Properties predicted by machine learning for real and hypothetical materials:

[ML-r²SCAN] Y3Ir gate electrode on amorphous HfO2 (remark: a learned potential made the glass; this method failed a lab check): WF_eff = 3.28 eV
[ML-r²SCAN] La3Ru gate electrode on amorphous HfSiO4 (remark: a learned potential made the glass; this method failed a lab check): WF_eff = 3.70 eV
[ML-r²SCAN] crystalline Ag3Zr on amorphous Al2O3 with 4.5 O/nm² between them (remark: a learned potential made the glass; this method failed a lab check): WF_eff = 4.49 eV
[ML-r²SCAN] Bi3Ta gate electrode on amorphous HfO2 (remark: a learned potential made the glass; this method failed a lab check): WF_eff = 4.35 eV
[ML-r²SCAN] W3N gate electrode on amorphous ZrO2 (remark: a learned potential made the glass; this method failed a lab check): WF_eff = 4.04 eV
[ML-r²SCAN] crystalline V3MoN4 gate electrode on amorphous Al2O3, with 4.5 O/nm² at the interface (remark: a learned potential made the glass; this method failed a lab check): WF_eff = 5.59 eV
[ML-r²SCAN] largely disordered SiIr gate electrode on amorphous SiO2 (remark: a learned potential made the glass; this method failed a lab check): WF_eff = 4.38 eV
[ML-r²SCAN] Au3Ba gate electrode on amorphous HfSiO4, with 2 O/nm² at the interface (remark: a learned potential made the glass; this method failed a lab check): WF_eff = 4.15 eV